ML-r2SCAN+U shifted to the HSE06 gap gives NbO6V3 (Pnma) a direct-transition absorption onset at α = 10 × 10⁴ cm⁻¹ of 1.45 eV. ML-r2SCAN shifted to the HSE06 gap predicts that Nb3O8Tl (P2_1/m) has a direct-transition absorption onset at α = 10 × 10⁴ cm⁻¹ of 4.28 eV. ML-r2SCAN shifted to the HSE06 gap gives Bi3O8PrTi (Fd-3m) a direct-transition absorption onset at α = 10 × 10⁴ cm⁻¹ of 4.14 eV. ML-r2SCAN shifted to the HSE06 gap predicts that NaO4PRb2 (Cmc2_1) has a direct-transition absorption onset at α = 10 × 10⁴ cm⁻¹ of 7.83 eV. ML-r2SCAN shifted to the HSE06 gap gives CaO7Pt2Ti (P1) a direct-transition absorption onset at α = 10 × 10⁴ cm⁻¹ of 3.08 eV. ML-r2SCAN+rVV10 shifted to the HSE06 gap predicts that AuIK2 (P2_1/m) has a direct-transition absorption onset at α = 10 × 10⁴ cm⁻¹ of 2.08 eV. ML-r2SCAN+rVV10 shifted to the HSE06 gap predicts that As2CdRb4 (R-3m) has a direct-transition absorption onset at α = 10 × 10⁴ cm⁻¹ of 2.38 eV. ML-r2SCAN+rVV10 shifted to the HSE06 gap gives CuGdSSe2Sr (Cmcm) a direct-transition absorption onset at α = 10 × 10⁴ cm⁻¹ of 3.41 eV.